Estimated by a model fitted to DFT

4H-carborundum, Ge_Si–Ca_C complex | ML-HSE06 (remark: shallow levels aren't counted) | transition level below conduction band (+2/+1): 2.31 eV
monoclinic ZrO2 in P21/c, W on Zr's site next to interstitial H | surrogate HSE06 (remark: shallow levels aren't counted) | transition level above valence band (-2/-3): 5.14 eV